Approximate values: calculated results with some random noise added.

The approximate HSE06 data give the conduction-band edge of Al0.25Ga0.75As above that of GaAs for the Al0.25Ga0.75As-on-GaAs(001) heterointerface as 0.12 eV.
The approximate PBE0 functional places the (+5/+3) CTL above the VBM for the Fe_Ga–C_O center in monoclinic gallium(III) oxide (remark: the host may rearrange around C_O–Fe_Ga(+5); C_O–Fe_Ga(+5) may not be converged) at 2.72 eV.
When Pca21 HfO2(100) on Cmcm CaSO4(010) is treated with approximate r2SCAN+rVV10 with HSE06 band edges, the valence-band edge of HfO2 above that of CaSO4 is about 1.19 eV.
Approximate r²SCAN puts the E_seg per defect for a Σ3(110) twist grain boundary in Mo with S substituted at the loose site at about -1.33 eV.
Q: What is the approximate HSE06 binding energy of the complex (neutral defects, energy cost of separating the pair) for the P_Si–B_Si center in low quartz (silica)? A: 5.84 eV.
The approximate r²SCAN prediction for the segregation energy E_seg from the Si0.75Ge0.25 interior of the Si0.75Ge0.25/Si(001) heterojunction with Pb on an interfacial Ge or Si site (1.69 x 10^14 cm^-2) (remark: the alloy is an ordered stand-in) is 0.01 eV.
The predicted binding energy of the complex (neutral defects, energy cost of separating the pair) for the C_N–B_Ga center in gallium nitride (GaN), using approximate HSE06, is 0.72 eV.
For reference, the approximate r²SCAN (0/−1) CTL above the VBM for Al on Si's site next to In on Si's site in diamond cubic Si (Fd-3m) is 0.48 eV.
The predicted metastable (+2/+1) CTL above the VBM for the W_Hf–C_O center in HZO (HfZrO4) (Pc, #7, atomically ordered alloy), using approximate r²SCAN, is about 2.1 eV.
With approximate HSE06, the ΔEm for 3D migration for interstitial Ti (Ti_i) diffusion in calcium fluoride (CaF2) (Fm-3m, #225, fluorite-type, +2 charge state, unpaired electrons: 2) is 3.63 eV.
If you need the segregation energy E_seg from the GaSb interior for substitutional P on the Sb site at the InAs/GaSb(001) interface (1.33 x 10^14 cm^-2), approximate r²SCAN gives -0.14 eV.
At the approximate r²SCAN level, the binding energy of the complex (V_Hf⁻⁴ + H_i⁺¹ ⇌ (V_Hf–H_i)⁻³, energy cost of separating the pair) for the H_i–V_Hf center in hafnia (HfO2) (Pca21, #29) (remark: v_Hf(-4) may not be converged; v_Hf can rearrange into a lower defect) is 2.9 eV.
